Machine-learning estimates for real and hypothetical materials:

Gd₂Zr₂O₇ (gadolinium zirconate) (C2/m, monoclinic) was studied in ML-r2SCAN and HSE06, where its low-frequency dielectric constant equals 11.1.

GaBeNaO₃ (P2₁/c, monoclinic) was studied in ML-PBE0, where its low-frequency dielectric constant equals 7.2.

Within ML-r2SCAN and r2SCAN+rVV10, ordered Sn₀.₅Ge₀.₅N (R3m, rhombohedral) is found to have a low-frequency dielectric constant of 12.9.

GdAuO3 (Pnma) was studied in ML-r2SCAN and HSE06, where its low-frequency dielectric constant equals 13.3.

V₂PtO₇ (P2₁/c, monoclinic) was studied in ML-DFT (r2SCAN), where its low-frequency dielectric constant equals 10.8.

Within ML-r2SCAN+U, with HSE06's ε∞, CaCoP₂O₇ (C2, monoclinic) is found to have a low-frequency dielectric constant of 9.5.

LiNbO3 (R-3) was studied in ML-DFT (r2SCAN), where its low-frequency dielectric constant equals 22.4.

Within ML-r2SCAN and HSE06, Zn₉SiPb₃O₂₀ (P2₁/c, monoclinic) is found to have a low-frequency dielectric constant of 13.3.

BaAl4ThN6 (Cm) was studied in ML-DFT-PBEsol, where its low-frequency dielectric constant equals 18.5.

Within ML-r2SCAN and r2SCAN+rVV10, Ga₂ZnTe₃S (P1, triclinic) is found to have a low-frequency dielectric constant of 11.1.

Ga₄Rb₂O₇ (P-31m, trigonal) was studied in ML-DFT (r2SCAN), where its low-frequency dielectric constant equals 10.7.

MgCa₄Se₅ (R-3m, rhombohedral) was studied in ML-r2SCAN and r2SCAN+rVV10, where its low-frequency dielectric constant equals 11.9.

Ni6V2O9 (R-3) was studied in ML-r2SCAN+U, with HSE06's ε∞, where its low-frequency dielectric constant equals 12.9.

Sr3Sn2O7 (I4/mmm) was studied in ML-r2SCANh, where its low-frequency dielectric constant equals 24.0.

β-hafnium oxide phosphate was studied in ML-DFT (r2SCAN), where its low-frequency dielectric constant equals 9.8.

Within ML-PBEsol+U, Ru₂RaO₆ (P-31m, trigonal) is found to have a low-frequency dielectric constant of 19.6.